Surrogate-model predictions

When vacancy-assisted diffusion of substitutional I on As sites in GaAs in F-43m (zinc-blende, 3- charge state) is calculated with ML-estimated r2SCAN, the migration barrier is 3.31 eV.
When Ag hopping between interstitial positions in Sc₂O₃ in Ia-3 (bixbyite, neutral charge state) is calculated with ML-estimated r2SCAN, the migration barrier is 1.23 eV.
When Ru hopping between interstitial positions in ZrO₂ in P4₂/nmc (tetragonal, 2+ charge state) is calculated with ML-estimated r2SCAN, the migration barrier is 2.79 eV.
We ran surrogate r2SCAN on C migration by the interstitial mechanism in ZrSiO4 in I41/amd (zircon-type, charge 0) and found that its migration barrier is 1.76 eV.
When Re hopping between interstitial positions in GaP in F-43m (zinc-blende, 3+ charge state) is calculated with ML-predicted r2SCAN, the migration barrier is 1.56 eV.
When Y hopping between interstitial positions in LaAlO₃ in R-3c (rhombohedral, 1+ charge state) is calculated with ML-estimated r2SCAN, the migration barrier is 1.42 eV.
We ran ML-r2SCAN on Br migration by the interstitial mechanism in YF3 in Pnma (orthorhombic, charge -1) and found that its migration barrier is 0.79 eV.
We ran ML-estimated r2SCAN on N hopping between interstitial positions in Al₂O₃ in C2/m (θ-phase, 1+ charge state) and found that its migration barrier is 1.57 eV.
We ran ML-estimated r2SCAN on vacancy-assisted diffusion of substitutional Ge on Be sites in BeO in P6₃mc (wurtzite, 2- charge state) and found that its migration barrier is 2.24 eV.
When S migration by the interstitial mechanism in GaSb in F-43m (zinc-blende, charge 0) is calculated with ML-predicted r2SCAN, the migration barrier is 0.86 eV.
When Be migration by the interstitial mechanism in BAs in F-43m (zinc-blende, charge +2) is calculated with ML-r2SCAN, the migration barrier is 1.09 eV.
When Ru hopping between interstitial positions in Si in Fd-3m (diamond-cubic, 1+ charge state) is calculated with ML-predicted r2SCAN, the migration barrier is 0.99 eV.
We ran ML-predicted r2SCAN on Zr hopping between interstitial positions in ZnS in F-43m (zinc-blende, 1+ charge state) and found that its migration barrier is 1.49 eV.
When O migration by the vacancy mechanism in Ta in Im-3m (bcc, on Ta's site, paired with a vacancy of Ta) is calculated with surrogate r2SCAN, the migration barrier is 1.05 eV.
We ran ML-r2SCAN on Zr hopping between interstitial positions in In₂O₃ in Ia-3 (bixbyite, 2+ charge state) and found that its migration barrier is 1.92 eV.
We ran surrogate HSE06 on N hopping between interstitial positions in InP in F-43m (zinc-blende, 2+ charge state) and found that its migration barrier is 1.73 eV.
We ran estimated r2SCAN on Sn migration by the vacancy mechanism in CaF2 in Fm-3m (fluorite-type, on Ca's site, paired with a vacancy of Ca, charge 0) and found that its migration barrier is 2.43 eV.
We ran estimated HSE06 on vacancy-assisted diffusion of substitutional Mo on C sites in SiC in F-43m (3C, neutral charge state) and found that its migration barrier is 5.54 eV.
When vanadium migration by the interstitial mechanism in InGaZnO4 in P2/m (ordered crystalline, charge +5) is calculated with ML-estimated r2SCAN, the migration barrier is 1.57 eV.
We ran ML-r2SCAN on Nb migration by the vacancy mechanism in Ga2O3 in C2/m (β-phase, on Ga's site, paired with a vacancy of Ga, charge -1) and found that its migration barrier is 2.62 eV.
When Nb migration by the vacancy mechanism in MgO in Fm-3m (rock-salt, on Mg's site, paired with a vacancy of Mg, charge -1) is calculated with surrogate r2SCAN, the migration barrier is 3.21 eV.
When vacancy-assisted diffusion of substitutional Nb on Y sites in YOF in R-3m (rhombohedral, 2- charge state) is calculated with ML-predicted HSE06, the migration barrier is 3.32 eV.
When Br migration by the vacancy mechanism in HfO2 in Pca21 (polar orthorhombic, on O's site, paired with a vacancy of O, charge -1) is calculated with surrogate r2SCAN, the migration barrier is 3.46 eV.
We ran ML-predicted r2SCAN on vacancy-assisted diffusion of substitutional Cr on Co sites in CoSi₂ in Fm-3m (fluorite-type) and found that its migration barrier is 2.57 eV.
We ran ML-estimated r2SCAN on Te hopping between interstitial positions in C in Fd-3m (diamond-cubic, 2+ charge state) and found that its migration barrier is 5.99 eV.
When Si hopping between interstitial positions in Cu₂O in Pn-3m (cuprite, 2+ charge state) is calculated with ML-HSE06, the migration barrier is 0.81 eV.
When P hopping between interstitial positions in Y₂O₃ in Ia-3 (bixbyite, 1- charge state) is calculated with estimated HSE06, the migration barrier is 1.5 eV.
We ran ML-HSE06 on As hopping between interstitial positions in ZnTe in F-43m (zinc-blende, 3+ charge state) and found that its migration barrier is 0.98 eV.
When vacancy-assisted diffusion of substitutional Se on N sites in ZrN in Fm-3m (rock-salt) is calculated with surrogate r2SCAN, the migration barrier is 4.06 eV.
When vacancy-assisted diffusion of substitutional I on N sites in AlN in P6₃mc (wurtzite, 3+ charge state) is calculated with ML-r2SCAN, the migration barrier is 4.48 eV.
When vacancy-assisted diffusion of substitutional Te on N sites in GaN in P6₃mc (wurtzite, 2+ charge state) is calculated with ML-estimated r2SCAN, the migration barrier is 4.3 eV.
When Si hopping between interstitial positions in WS₂ in P6₃/mmc (bulk 2H, neutral charge state) is calculated with estimated HSE06, the migration barrier is 0.78 eV.